Machine-learning estimates (not first-principles results).

SrCa7Nb6Fe6 [Cmme] by ML-r2SCAN meta-GGA -> shear modulus μ 19.7 GPa
monoclinic Li2MgHfZrN4 [P2_1/m] by ML-r2SCAN meta-GGA -> CBM effective mass 0.53 m0
X1-La2SiO5, Mg replacing La by ML-HSE06 hybrid DFT (remark: further charges may be stable) -> charge-state transition level (0/+1) referenced to the VBM 0.70 eV
CoC2 [I4/mcm], Co and C on each other's sites, charge: 0 by ML-r2SCAN meta-GGA -> energy cost of swapping two nearby atoms 4.41 eV
GdGa3(BO3)4 [R32], at 300 K by ML-r2SCAN meta-GGA -> isotopically pure κ_ph 5.2 W/(m K)
rhombohedral Zr4W3Ga3Lu2 [R-3m], (01-111)-oriented surface by ML-r2SCAN meta-GGA -> γ_surf 1.97 J/m²
monoclinic Y4Ni2Ag5 [P2/m], (111)-oriented surface by ML-r2SCAN meta-GGA -> electron work function 3.47 eV
cubic IrAsSe [P2_13], vacant Ir site by ML-r²SCAN with HSE06 band edges (remark: further charges may be stable) -> charge-state transition level (-1/0) referenced to the VBM 1.10 eV
orthorhombic NaSiPSe [Pca2_1], (010)-oriented surface by ML-r2SCAN meta-GGA -> ionization potential 4.46 eV
triclinic CoV5O12 [P1] by ML-r²SCAN+U -> CBM effective mass 4.5 m0
monoclinic BiHP2O7 [P2_1/c], (10-4)-oriented surface by ML-r²SCAN+rVV10 -> ionization potential 7.50 eV
CuZn(110) on top of lanthanum scandate (001) by ML-r²SCAN+rVV10 (remark: this method failed a lab check) -> reversible work per unit area to separate the interface into two free surfaces 1.13 J/m²